These calculated values have been blurred a little, so none is exact

1. alpha-quartz SiO2 [P3221], Hf on Si's site next to a vacancy of O: approximate HSE06 (remark: at or just beyond a band edge in HSE06) E_CBM - E(2−/−) -0.38 eV